Surrogate-model predictions

- α-quartz SiO2 (P3221, No. 154), pair made of a germanium substitutional on silicon and a niobium substitutional on silicon: ML-predicted HSE06 pair binding energy (energy released on pairing) for Ge_{Si} (q = 0) + Nb_{Si} (q = -1) ⇌ (Ge_{Si}–Nb_{Si}) (q = -1) 0.52 eV
- monoclinic HfO2, pair made of a silver substitutional on hafnium and a magnesium substitutional on hafnium: surrogate HSE06 pair binding energy (energy released on pairing) for Ag_{Hf} (q = -2) + Mg_{Hf} (q = -2) ⇌ (Ag_{Hf}–Mg_{Hf}) (q = -4) -0.32 eV
- zinc-blende SiGe (F-43m), As on Si's site next to Ga on Ge's site, an ordered alloy: ML-predicted HSE06 pair binding energy (energy released on pairing) for As_{Si} (q = +1) + Ga_{Ge} (q = -1) ⇌ (As_{Si}–Ga_{Ge}) (q = 0) 0.62 eV
- CaF2 (Fm-3m), W on Ca's site next to interstitial vanadium (V, which isn't a vacancy): ML-HSE06 (remark: shallow levels aren't counted) ε(4+/3+) − Ev 4.35 eV